Properties predicted by machine learning for materials that may not exist (not calculations):

Q: What does ML-r²SCAN give for CuIn2Si2N5 [Pbcn, No. 60]?
A: The largest spin moment within a sphere is 0.46 μB.

Task: estimate the ML-r²SCAN result for the iron rhodium telluride FeRh2Te [I4/mmm, No. 139].
Answer: largest spin moment within a sphere 3.22 μB

Task: estimate the ML-r²SCAN result for Y5Mn6Co4Pt3 [Pm-3m].
Answer: largest spin moment within a sphere 3.84 μB

Q: What does ML-r²SCAN give for the vanadium rhenium boride V2ReB2 [P4/mbm, No. 127]?
A: The largest spin moment within a sphere is 0.28 μB.

Task: estimate the ML-r²SCAN result for Ta3Zn2Cr4Pt6Au2 [Pmmm].
Answer: largest spin moment within a sphere 3.04 μB

Q: What does ML-r2SCAN+U give for the molybdenum bismuth oxide MoBi2O6 [P42/mnm, No. 136]?
A: The largest spin moment within a sphere is 0.60 μB.

Q: What does ML-r²SCAN give for the calcium manganese cobalt silicide CaMn2Co3Si8 [P-31m, No. 162]?
A: The largest spin moment within a sphere is 2.11 μB.

Q: What does ML-r²SCAN give for the Zr-Cr-Al compound ZrCr2Al4 [I4/mmm, No. 139]?
A: The largest spin moment within a sphere is 2.75 μB.

Q: What does ML-r²SCAN give for the Ni-Hg compound Ni2Hg [F-43m, No. 216]?
A: The largest spin moment within a sphere is 0.65 μB.

Q: What does ML-r²SCAN give for the Zr-Mn-Ir-Rh compound ZrMn7Ir24Rh8 [P4/mmm, No. 123]?
A: The largest spin moment within a sphere is 3.57 μB.

Q: What does ML-r²SCAN give for the Ru-Rh-Al compound RuRhAl2 [Fm-3m, No. 225]?
A: The largest spin moment within a sphere is 0.21 μB.

Q: What does ML-r²SCAN give for Cr3Fe2Se8 [C2/m]?
A: The largest spin moment within a sphere is 3.47 μB.